Approximate values from a learned model for materials that may not exist:

When an O interstitial (O_i) in cubic BaSrHf2O6 (Fm-3m, #225) (under the most favorable growth conditions for the defect) is calculated with ML-r2SCAN with HSE06 band edges (remark: further charges may be stable), the formation energy with Fermi level in mid gap is 1.7 eV.
When tetragonal AgMo2O7 (P-421m, #113) is calculated with ML-r2SCAN+U (remark: without LO-TO splitting), the top optical phonon is 978 cm⁻¹.
When the GaAs/Mg0.625Cd0.375Se heterojunction, strained to GaAs (001) is calculated with ML-HSE06 + SOC (remark: this method failed a lab check), the electron barrier from the first layer into the second is 0.0 eV.
We ran ML-r²SCAN on orthorhombic Mn4Cd3Ir3Pt2 (Cmc21, #36) and found that its resistivity at 300 K is 44 μΩ cm.
We ran ML-r²SCAN on a (120)-oriented surface of monoclinic Sr5Ca5Te7As2 (P21/c, #14) and found that its surface energy is 0.4 J/m².
We ran ML-r²SCAN on Li2Ag3Ge10As15 (Cc) and found that its plasma frequency is 0.7 eV.
We ran ML-r²SCAN on TbCu(SeO4)(OH)3 (Pnma) and found that its hole mass is 13 m_e.
When FeSbO3 (R3m) is calculated with ML-r2SCAN+U, the hole mass is 2.0 m_e.
We ran ML-r²SCAN on orthorhombic Ta5Ni5Os3Ru2 (Cmcm, #63) and found that its mean linear thermal expansion at 300 K is 7 ppm/K.
We ran ML-r²SCAN on a (110)-oriented surface of cubic ScRuPtAl (F-43m, #216) and found that its adsorption energy of H by r2SCAN is -1.0 eV.
When migration of the H interstitial in triclinic C10H10S8 (P-1, #2) (ion charge: 1, path: the easiest) is calculated with ML-r2SCAN+rVV10 on a learned potential's paths, the migration barrier is 0.5 eV.
We ran ML-evGW0 on orthorhombic strontium gallate (SrGa2O4) (Pnma, #62) and found that its predicted band gap is 5.6 eV.